These calculated values have been blurred a little, so none is exact

approximate DFT-HSE06 predicts that the P–Ti complex (PS–TiMo) in 2H-molybdenum disulphide has a complex binding energy (positive if bound) for Fermi energy at mid-gap of -0.48 eV.
approximate DFT-HSE06 gives the La–N complex (LaZr–NO) in monoclinic ordered Hf₀.₅Zr₀.₅O₂ (No. 7) (an ordered alloy) (remark: the host may rearrange around La_Zr–N_O(+6); La_Zr–N_O(+6) may not be converged; the host may rearrange around La_Zr(+1); the host may rearrange around N_O(+5); N_O(+5) may not be converged) a complex binding energy (positive if bound) for La_{Zr}• + N_{O}••••• ⇌ (La_{Zr}–N_{O})•••••• of 1.49 eV.
approximate DFT-HSE06 predicts that the Al–Ga complex (AlGe–GaGe) in argutite (germania) (remark: the host may rearrange around Al_Ge–Ga_Ge(+1)) has a complex binding energy (positive if bound) for Fermi energy at the valence band edge of 0.21 eV.
approximate DFT-HSE06 predicts that the Li–Na complex (LiMg–NaMg) in cubic magnesia (No. 225) has a complex binding energy (positive if bound) for Li_{Mg}× + Na_{Mg}× ⇌ (Li_{Mg}–Na_{Mg})× of 0.4 eV.